Learned estimates of DFT results for materials that may not exist (not simulated directly).

a-HfO2 with a Pd3Sr overlayer / ML-r2SCAN (remark: a learned potential made the glass; this method failed a lab check) / WF_eff: 4.01 eV
a-Al2O3 with an Y3Nb overlayer / ML-r2SCAN (remark: a learned potential made the glass; this method failed a lab check) / WF_eff: 3.40 eV
a-ZrO2 with a SnY overlayer / ML-r2SCAN (remark: a learned potential made the glass; this method failed a lab check) / WF_eff: 3.58 eV
a-ZrO2 with a Bi3Ru overlayer / ML-r2SCAN (remark: a learned potential made the glass; this method failed a lab check) / WF_eff: 4.30 eV
InMo on amorphous ZrO2 / ML-r2SCAN (remark: a learned potential made the glass; this method failed a lab check) / WF_eff: 4.03 eV
a-ZrO2 with an AgIn overlayer, with 2 interfacial O atoms per nm² / ML-r2SCAN (remark: a learned potential made the glass; this method failed a lab check) / WF_eff: 4.47 eV
a-Al2O3 with a crystalline BeZrC2 overlayer, with 4.5 interfacial O atoms per nm² / ML-r2SCAN (remark: a learned potential made the glass; this method failed a lab check) / WF_eff: 3.77 eV
a-SiO2 with a crystalline ZrAlN2 overlayer / ML-r2SCAN (remark: a learned potential made the glass; this method failed a lab check) / WF_eff: 3.14 eV
a-HfSiO4 with a crystalline Be3Al overlayer / ML-r2SCAN (remark: a learned potential made the glass; this method failed a lab check) / WF_eff: 4.01 eV
a-ZrO2 with a RhSb overlayer, with 7 interfacial O atoms per nm² / ML-r2SCAN (remark: a learned potential made the glass; this method failed a lab check) / WF_eff: 5.44 eV
a-ZrO2 with a largely disordered Ba3Ti overlayer, with 4.5 interfacial O atoms per nm² / ML-r2SCAN (remark: a learned potential made the glass; this method failed a lab check) / WF_eff: 3.41 eV
a-HfO2 with a Ru3Ti overlayer, with 2 interfacial O atoms per nm² / ML-r2SCAN (remark: a learned potential made the glass; this method failed a lab check) / WF_eff: 4.32 eV